Compound, Method, Remark, Electron barrier [eV]
VNi₃ on an AlGaAs₂(110) substrate, ML-r2SCAN with HSE06 band edges, this method failed a lab check, 0.82
AuCu on an InAs(001) substrate, ML-r2SCAN with HSE06 band edges, this method failed a lab check, -0.32